Rough figures, taken from calculations and perturbed at random

## monoclinic hafnium oxide (P2<sub>1</sub>/c, No. 14), niobium–calcium defect pair (Nb<sub>Hf</sub>–Ca<sub>Hf</sub>)
approximate HSE06 results
binding energy (positive if they attract) (Ca_Hf(-2) + Nb_Hf(+1) → Ca_Hf–Nb_Hf(-1)): 0.65 eV

## alpha-quartz silica (P3<sub>2</sub>21, No. 154), tin–tin defect pair (Sn<sub>Si</sub>–Sn<sub>Si</sub>)
approximate HSE06 results
binding energy (positive if they attract) (Sn_Si(0) + Sn_Si(0) → Sn_Si–Sn_Si(0)): -0.04 eV

## wurtzite gallium nitride (P6<sub>3</sub>mc, No. 186), aluminum–aluminum defect pair (Al<sub>Ga</sub>–Al<sub>Ga</sub>)
approximate HSE06 results
binding energy (positive if they attract) (Fermi level at the valence band's top): -0.18 eV

## zinc-blende InP (F-43m), S on P's site next to Sn on In's site
approximate HSE06 results
binding energy (positive if they attract) (S_P(+1) + Sn_In(+1) + 2 e⁻ → S_P–Sn_In(0)): 0.27 eV